Estimated by a model fitted to DFT

ML-predicted r2SCAN+rVV10 predicts that Fm-3m Yb(111) on Fm-3m SrTe(100) (remark: this method failed a lab check: work of separation) has a work of separation of 0.65 J/m².

ML-predicted r2SCAN+rVV10 gives GdSb(100) [Fm-3m]/OsAs2(101) [Pnnm] (remark: this method failed a lab check: work of separation) a work of separation of 2.02 J/m².

ML-predicted r2SCAN+rVV10 gives Fm-3m Pt(110) on Pnma GeSe(100) (remark: this method failed a lab check: work of separation) a work of separation of 2.52 J/m².

ML-predicted r2SCAN+rVV10 predicts that R-3m Pt2Te3(0001) on P-31m Ta2N(0001) has a work of separation of 2.22 J/m².

ML-predicted r2SCAN+rVV10 gives WN(10-12) [P-6m2]/Co2MnSi(111) [Fm-3m] a work of separation of 4.94 J/m².

ML-predicted r2SCAN+rVV10 predicts that CoS2(100) [Pa-3]/Li2O(111) [Fm-3m] (remark: this method failed a lab check: work of separation) has a work of separation of 0.5 J/m².

ML-predicted r2SCAN+rVV10 predicts that BiTi8O7(010) [Cmmm]/Ti3Al(0001) [P63/mmc] has a work of separation of 2.76 J/m².

ML-predicted r2SCAN+rVV10 predicts that TiTc(111) [Pm-3m]/Ag3Sn(001) [Pmmn] has a work of separation of 3.07 J/m².